Surrogate-model predictions

| Crystal | Symmetry | Case | Method | Result |
|---|---|---|---|---|
| rutile TiO2 | P42/mnm | complex of Mg replacing a Ti atom and Sc on the Ti site | ML-predicted HSE06 | binding energy of the complex formed via Mg_Ti(0) + Sc_Ti(+1) → Mg_Ti–Sc_Ti(+1) 0.49 eV |
| α-Al2O3 | - | Ga at a site normally held by Al adjacent to S at a site normally held by O | estimated HSE06 | complex binding energy with E_F at the conduction band's bottom 0.79 eV |
| zincite (ZnO) | - | pair made of an interstitial Mn atom and an interstitial vanadium atom | surrogate hybrid DFT (HSE06) | binding energy (positive if they attract) (Mn_i(0) + vanadium_i(+1) → Mn_i–vanadium_i(+1)) 0.72 eV |
| diamond | - | single H interstitial in the first coordination shell of substitutional Sc on the C site | ML-HSE06 | binding energy at E_F = the valence band's top 1.86 eV |
| diamond-cubic Ge | Fd-3m | nearest-neighbour configuration of the Mn_i defect and a single Li interstitial | estimated HSE06 | energy lowering upon pairing, Li_i(+1) + Mn_i(+1) → Li_i–Mn_i(+2) 0.08 eV |
| cubic In2O3 | - | Hf_In-S_O pair | surrogate HSE06 | E_B (neutral) -0.27 eV |
| monoclinic HfO2 | - | La_Hf-F_i complex | ML-estimated HSE06 | binding energy (positive if they attract) (between neutral defects) 1.79 eV |
| Si-I | - | As substituting for Si directly beside Cl on the Si sublattice | ML-HSE06 | binding energy at E_F = the conduction band's bottom 1.52 eV |
| α-quartz GeO2 | P3121 | P at a site normally held by Ge immediately neighbouring Cu occupying one Ge site | ML-estimated HSE06 | binding energy (attraction positive) for Cu_Ge(0) + P_Ge(+1) → Cu_Ge–P_Ge(+1) 0.77 eV |
| 4H-SiC | P63mc | Cr on Si's site next to Mg on Si's site | surrogate HSE06 | reaction energy gain for Cr_Si(0) + Mg_Si(-1) → Cr_Si–Mg_Si(-1) 0.64 eV |
| Hf0.5Zr0.5O2 in hafnia's polar orthorhombic form, with Hf and Zr in alternate (001) planes | - | Fe on Zr's site next to Sr on Hf's site | ML-HSE06 | binding energy with the Fermi level at the conduction band's bottom -0.71 eV |
| zinc-blende BN | - | complex of Zn occupying one B site and P substituting for N at nearest-neighbour separation | ML-estimated HSE06 | complex binding energy, P_N(0) + Zn_B(0) → P_N–Zn_B(0) 0.79 eV |